Calculated results with some random noise added

formula, symmetry, case, theory, result
wurtzite BeO, -, F substituting for O paired with a H interstitial, approximate HSE06, binding energy for E_F pinned at the valence band's top 0.1 eV
MoS2, -, "B atom at an interstitial site, q = -1, bulk 2H", approximate r2SCAN, energy barrier for diffusion (excluding formation) (within the (0 0 1) plane) 0.85 eV
BAs, F-43m, "interstitially diffusing Mg in the +2 charge state, zinc-blende", approximate r2SCAN, rate-limiting migration barrier (in all three dimensions) 1.78 eV
wurtzite GaN, -, complex of O replacing a N atom and a N atom at an interstitial site, approximate HSE06, binding energy at E_F = mid-gap 0.31 eV
InGaZnO4, P2/m, "zinc replacing a gallium atom, an ordered alloy", approximate HSE06, thermodynamic +1/0 level above the valence band -0.02 eV
baddeleyite (ZrO2), -, interstitial H next to interstitial O, approximate HSE06, binding energy (positive if they attract) (Fermi level at mid-gap) 1.32 eV
HfSiO4, I41/amd, vacancy left by a missing O atom and P occupying one Si site side by side, approximate HSE06, ε(+3/+1) − E_V 2.44 eV
α-Al2O3, -, Mg substituting for Al immediately neighbouring the Mg-on-Al substitution, approximate HSE06, binding energy (positive if they attract) (Mg_Al(-1) + Mg_Al(-1) → Mg_Al–Mg_Al(-2)) -0.36 eV